* SnTi3O8 (#71), substitutional vanadium on the Ti site: an ML model of the study of a defect (r2SCAN, against HSE06's band edges) (remark: further charges may be stable) defect formation energy E_f (E_F at midgap, most favorable chemical potentials) -0.13 eV
* Bi (0001) coating on ZrO2-terminated cubic perovskite-structured BaZrO3 (001): ML-r2SCAN+rVV10 with HSE06 band edges φ_Bn 2.42 eV
* FeAg2PbF8 (#10): ML-DFT-HSE06 predicted electronic band gap 0.16 eV
* ErCs2Se2I7 (#62): ML-r2SCAN+rVV10 effective mass of electrons 1.26 m₀
* monolayer MoSSe (S side down) on HfSiS: ML-r2SCAN+rVV10 with HSE06 band edges (remark: this method failed a lab check) φ_Bn 0.48 eV
* InAuCu3 (#62), paired Cu-on-Au and Au-on-Cu antisites, charge: 0: ML-DFT-r2SCAN ΔE for site exchange of a nearby atom pair 0.12 eV
* ZnBeSi2As4 (#82), substitutional P on the Si site (P_Si): ML-r2SCAN with HSE06 band edges (remark: further charges may be stable) charge-state transition level (+/0) referenced to the VBM 1.40 eV
* germanium disulfide (#142), substitutional P on the Ge site (P_Ge): ML-DFT-HSE06 (remark: further charges may be stable) charge-state transition level (+/0) referenced to the VBM 2.31 eV
* AlInAs2 (100) [zincblende (110)]/FeF2 (110): ML-r2SCAN+rVV10 with HSE06 band edges valence band offset E_v(film) − E_v(substrate) 0.99 eV
* MgCa2As2 (#36), substitutional La on the Ca site (La_Ca): ML-DFT-HSE06 (remark: further charges may be stable) charge-state transition level (+/0) referenced to the VBM 1.87 eV
* Ba6Ga2Sb (Immm), (011) surface: ML-r2SCAN+rVV10 work function Φ 2.45 eV
* MgPO2 (R-3m): ML-PBEsol+U static relative permittivity 9.6